Properties predicted by machine learning for known or invented materials

Sr₂MnWO₆ (No. 77)
functional: ML-HSE06
ε_∞: 4.3

BaGa2Si2S8 (C2/c), interstitial S
functional: ML-r2SCAN with HSE06 band edges
remark: further charges may be stable
acceptor level (0/−) above E_v: 2.6 eV

GST-147 (No. 164)
functional: ML-HSE06+SOC
effective mass of electrons: 0.17 m_0

NdScReOs₃ (No. 160)
functional: ML-r2SCAN
ΔH_f: -0.3 eV atom⁻¹

germanium (No. 194), substitutional In dopant
functional: ML-r2SCAN with HSE06 band edges
remark: further charges may be stable
acceptor level (0/−) above E_v: 0.0 eV

glassy Te-W (38 at.% W, balance Te)
functional: ML-r2SCAN with HSE06's shift
remark: a learned potential made the glass; this method failed a lab check
estimated band gap energy by the Tauc method: 1.4 eV

glassy Si-La-Ti-O (cation ratio Si:La:Ti = 86:12:2)
functional: ML-r2SCAN+rVV10
remark: a learned potential made the glass
E: 63 GPa

La6NbO12 (R-3), La and Nb on each other's sites, charge: 0
functional: ML-r2SCAN
swap energy ΔE_swap for two nearby atoms: 0.8 eV